1. CaZn2GaGe in P4/nmm: ML-r2SCAN density of states at the Fermi level 0.192 per eV per atom
2. Zn6AgPt2Rh3 in R-3m: ML-r2SCAN density of states at the Fermi level 0.244 per eV per atom
3. Li3GaSiRh3 in R-3: ML-r2SCAN density of states at the Fermi level 0.268 per eV per atom
4. Ca2Th4Sn5P10 in R3m: ML-r²SCAN+rVV10 density of states at the Fermi level 0.177 per eV per atom
5. Y4Sn2Ge in C2221: ML-r2SCAN density of states at the Fermi level 0.150 per eV per atom
6. La2MgZn15In8Rh2 in Pm: ML-r2SCAN density of states at the Fermi level 0.310 per eV per atom
7. RhPtMgIn in F-43m: ML-r2SCAN density of states at the Fermi level 0.573 per eV per atom
8. Ti2MnNiSi2 in P2_1/m: ML-r²SCAN+rVV10 density of states at the Fermi level 0.475 per eV per atom
9. La2MnSn4 in Amm2: ML-r2SCAN density of states at the Fermi level 0.427 per eV per atom
10. DyZr5Nb6Ge2C9 in Cm: ML-r2SCAN density of states at the Fermi level 0.326 per eV per atom
11. Ba5Ga11Pd in Pm-3m: ML-r2SCAN density of states at the Fermi level 0.353 per eV per atom
12. Sr3Ni2P3 in Cmcm: ML-r2SCAN density of states at the Fermi level 0.312 per eV per atom
13. YMgAg6 in C2/m: ML-r2SCAN density of states at the Fermi level 0.384 per eV per atom
14. MgNi3Rh3P4 in P-6m2: ML-r2SCAN density of states at the Fermi level 0.423 per eV per atom
15. Pa3AsS3 in P6_3/m: ML-r2SCAN density of states at the Fermi level 0.650 per eV per atom
16. YNbPt6 in P4/mmm: ML-r2SCAN density of states at the Fermi level 0.152 per eV per atom
17. SrZn3Ga2 in Pnma: ML-r2SCAN density of states at the Fermi level 0.263 per eV per atom
18. Nb2VAl in P-1: ML-r²SCAN+rVV10 density of states at the Fermi level 0.73 per eV per atom
19. Li3PtZn4 in Pm: ML-r2SCAN density of states at the Fermi level 0.289 per eV per atom
20. YAg3 in Cmcm: ML-r2SCAN density of states at the Fermi level 0.449 per eV per atom
21. Cs5Sc4Ga4 in I4/m: ML-r2SCAN density of states at the Fermi level 0.538 per eV per atom
22. La6KS5 in C2/m: ML-r²SCAN+rVV10 density of states at the Fermi level 0.594 per eV per atom
23. LaNb4S8 in C2/m: ML-r2SCAN density of states at the Fermi level 0.303 per eV per atom
24. Nb4Ca3In in P4/mmm: ML-r2SCAN density of states at the Fermi level 0.74 per eV per atom
25. ZrAg3Au2 in P6/mmm: ML-r2SCAN density of states at the Fermi level 0.544 per eV per atom
26. CuCr4RhSe8 in F-43m: ML-r2SCAN density of states at the Fermi level 0.420 per eV per atom
27. BaMgPtTi in R3m: ML-r2SCAN density of states at the Fermi level 0.74 per eV per atom
28. Sr2Pd6SiIn in C2/m: ML-r2SCAN density of states at the Fermi level 0.336 per eV per atom
29. NpSc3Te2 in C2/m: ML-r²SCAN+rVV10 density of states at the Fermi level 0.590 per eV per atom
30. Ti5SnB2 in I4/mcm: ML-r2SCAN density of states at the Fermi level 0.696 per eV per atom
31. Ba2Rh4PtC4 in P6_3mc: ML-r2SCAN density of states at the Fermi level 0.315 per eV per atom
32. Y3RuBr3 in Cmmm: ML-r²SCAN+rVV10 density of states at the Fermi level 0.346 per eV per atom